Output of a DFT surrogate for real and hypothetical materials (not calculations).

1L-PtSe2 on a Fe(110) electrode
functional: ML-r2SCAN+rVV10
unrelaxed work of separation: 1.81 J/m²

1L-SnS2 on a Ni(100) electrode
functional: ML-r2SCAN+rVV10
unrelaxed work of separation: 5.74 J/m²

1L-MoTe2 on a TaS2 electrode
functional: ML-r2SCAN+rVV10
unrelaxed work of separation: 0.36 J/m²

1L-SnS2 on an Os(10-10) electrode
functional: ML-r2SCAN+rVV10
unrelaxed work of separation: 6.84 J/m²

1L-TiS3 on a Pb(100) electrode
functional: ML-r2SCAN+rVV10
unrelaxed work of separation: 0.43 J/m²

1L-GeSe on a Co(10-10) electrode
functional: ML-r2SCAN+rVV10
unrelaxed work of separation: 3.07 J/m²

1L-PtS2 on a Fe(110) electrode
functional: ML-r2SCAN+rVV10
unrelaxed work of separation: 2.03 J/m²

1L-GaTe on a Tl(10-10) electrode
functional: ML-r2SCAN+rVV10
unrelaxed work of separation: 0.34 J/m²

1L-MoSSe (Se side down) on a HfTe2 electrode
functional: ML-r2SCAN+rVV10
unrelaxed work of separation: 0.26 J/m²

1L-InSe on an In(001) electrode
functional: ML-r2SCAN+rVV10
unrelaxed work of separation: 0.32 J/m²

1L-MoTe2 on a PdTe2 electrode
functional: ML-r2SCAN+rVV10
unrelaxed work of separation: 0.31 J/m²

1L-MoSSe (S side down) on a Cu3Au(111) electrode
functional: ML-r2SCAN+rVV10
unrelaxed work of separation: 0.85 J/m²

monolayer phosphorene on 1T-TaS2
functional: ML-r2SCAN+rVV10
unrelaxed work of separation: 0.31 J/m²

1L-SnO on a HfTe2 electrode
functional: ML-r2SCAN+rVV10
unrelaxed work of separation: 0.20 J/m²

1L-SnO on a RuAl(110) electrode
functional: ML-r2SCAN+rVV10
unrelaxed work of separation: 2.01 J/m²

monolayer Sb2Te3 on Ga(010)
functional: ML-r2SCAN+rVV10
unrelaxed work of separation: 0.78 J/m²

1L-SnSe2 on a TiC(100) electrode
functional: ML-r2SCAN+rVV10
unrelaxed work of separation: 0.62 J/m²

1L-α-In2Se3 (tetrahedral In down) on a Sb(0001) electrode
functional: ML-r2SCAN+rVV10
unrelaxed work of separation: 0.22 J/m²

monolayer MoS2 on Rh(100)
functional: ML-r2SCAN+rVV10
unrelaxed work of separation: 1.91 J/m²

1L-SnO on an Al(100) electrode
functional: ML-r2SCAN+rVV10
unrelaxed work of separation: 0.51 J/m²

monolayer ZrS2 on PtTe
functional: ML-r2SCAN+rVV10
unrelaxed work of separation: 0.29 J/m²

1L-MoSSe (Se side down) on a RuAl(110) electrode
functional: ML-r2SCAN+rVV10
unrelaxed work of separation: 1.33 J/m²

1L-MoSe2 on a Ti2CCl2 electrode
functional: ML-r2SCAN+rVV10
unrelaxed work of separation: 0.29 J/m²

1L-arsenene on a Pd(111) electrode
functional: ML-r2SCAN+rVV10
unrelaxed work of separation: 2.00 J/m²